Machine-learning estimates for real and hypothetical materials.

ML-r²SCAN+rVV10 run on Rb4HfZrSe6 [P212121, no. 19] (remark: without LO-TO splitting) finished: highest Γ-point phonon frequency = 271 1/cm
ML-DFT (r2SCAN) run on Ba6NiPd10W3 [P-31c] (remark: without LO-TO splitting) finished: highest Γ-point phonon frequency = 244 1/cm
ML-r²SCAN+rVV10 run on Cr2HfGeSe6 [Fdd2, no. 43] (remark: without LO-TO splitting) finished: highest Γ-point phonon frequency = 269 1/cm
ML-DFT (r2SCAN) run on Ti3Nb3Sn2 [Pmm2] (remark: without LO-TO splitting) finished: highest Γ-point phonon frequency = 259 1/cm
ML-r²SCAN+U run on magnesium hexafluorostannate (MgSnF6) [P-31c, no. 163] (remark: without LO-TO splitting) finished: highest Γ-point phonon frequency = 638 1/cm
ML-r²SCANh run on lithium metavanadate (LiVO3) [Pnma, no. 62] (remark: without LO-TO splitting) finished: highest Γ-point phonon frequency = 1023 1/cm
ML-r²SCAN+rVV10 run on Zn2AlGaTe4 [I-42m] (remark: without LO-TO splitting) finished: highest Γ-point phonon frequency = 320 1/cm
ML-r²SCAN+rVV10 run on ordered Ba0.5Sr0.5S [P4/mmm, no. 123] (remark: without LO-TO splitting) finished: highest Γ-point phonon frequency = 211 1/cm
ML-r²SCAN+rVV10 run on Cs2Yb2SeS3 [Cm, no. 8] (remark: without LO-TO splitting) finished: highest Γ-point phonon frequency = 270 1/cm
ML-DFT (r2SCAN) run on CsRbCu2O4 [Cmcm, no. 63] (remark: without LO-TO splitting) finished: highest Γ-point phonon frequency = 725 1/cm
ML-DFT (r2SCAN) run on TlCa(CO3)F [P-62m, no. 189] (remark: without LO-TO splitting) finished: highest Γ-point phonon frequency = 1485 1/cm
ML-DFT (r2SCAN) run on KRb2PO4 [P21/c, no. 14] (remark: without LO-TO splitting) finished: highest Γ-point phonon frequency = 1040 1/cm
ML-DFT (r2SCAN) run on Sr2Ca [P-3m1, no. 164] (remark: without LO-TO splitting) finished: highest Γ-point phonon frequency = 139 1/cm
ML-r²SCAN+rVV10 run on Na2WCl6 [P-1] (remark: without LO-TO splitting) finished: highest Γ-point phonon frequency = 336 1/cm
ML-DFT (r2SCAN) run on Dy6Pt2O [P21/c, no. 14] (remark: without LO-TO splitting) finished: highest Γ-point phonon frequency = 292 1/cm
ML-DFT (r2SCAN) run on MgLuAlS4 [I-4] (remark: without LO-TO splitting) finished: highest Γ-point phonon frequency = 461 1/cm
ML-DFT (r2SCAN) run on Sr2O(O3) [Cmcm, no. 63] (remark: without LO-TO splitting) finished: highest Γ-point phonon frequency = 937 1/cm
ML-r²SCANh run on NiGa6Al5V3O24 [Cm] (remark: without LO-TO splitting) finished: highest Γ-point phonon frequency = 855 1/cm
ML-DFT (r2SCAN) run on SrTa2O8 [Amm2, no. 38] (remark: without LO-TO splitting) finished: highest Γ-point phonon frequency = 1040 1/cm
ML-r²SCAN+U run on CaNi7O14 [P-3] (remark: without LO-TO splitting) finished: highest Γ-point phonon frequency = 719 1/cm
ML-DFT (r2SCAN) run on Ba2NH [R-3m] (remark: without LO-TO splitting) finished: highest Γ-point phonon frequency = 650 1/cm
ML-DFT (r2SCAN) run on Ca15FeO16 [Cm, no. 8] (remark: without LO-TO splitting) finished: highest Γ-point phonon frequency = 498 1/cm
ML-DFT (r2SCAN) run on Sr2BaSi2O7 [I4/mmm, no. 139] (remark: without LO-TO splitting) finished: highest Γ-point phonon frequency = 764 1/cm
ML-r²SCAN+rVV10 run on Na2Sn2Br3H3 [R3, no. 146] (remark: without LO-TO splitting) finished: highest Γ-point phonon frequency = 1625 1/cm
ML-r²SCAN+U run on MgPtSi2O6 [C2/c] (remark: without LO-TO splitting) finished: highest Γ-point phonon frequency = 1084 1/cm
ML-DFT (r2SCAN) run on DyAl3 [R-3m, no. 166] (remark: without LO-TO splitting) finished: highest Γ-point phonon frequency = 335 1/cm
ML-DFT (r2SCAN) run on Ca2Te2F [C2/c] (remark: without LO-TO splitting) finished: highest Γ-point phonon frequency = 290 1/cm
ML-r²SCAN+rVV10 run on CdSn7O8 [Pnma, no. 62] (remark: without LO-TO splitting) finished: highest Γ-point phonon frequency = 614 1/cm
ML-r²SCAN+rVV10 run on Y2Mg5In2Ag2Te10 [P-1, no. 2] (remark: without LO-TO splitting) finished: highest Γ-point phonon frequency = 260 1/cm
ML-DFT (r2SCAN) run on K14Li7O6 [P-3m1] (remark: without LO-TO splitting) finished: highest Γ-point phonon frequency = 652 1/cm
ML-r²SCAN+rVV10 run on Tl3NbO4 [P4/mbm, no. 127] (remark: without LO-TO splitting) finished: highest Γ-point phonon frequency = 807 1/cm
ML-DFT (r2SCAN) run on Rb15LaNd3YB2O18 [P-1] (remark: without LO-TO splitting) finished: highest Γ-point phonon frequency = 970 1/cm